Rough figures, taken from calculations and perturbed at random

α-Al2O3 (space group R-3c), Hf_Al substitution beside substitutional carbon on the oxygen sublattice by approximate HSE06 -> binding energy (positive if they attract) (C_O(+2) + Hf_Al(+1) → C_O–Hf_Al(+3)) -0.95 eV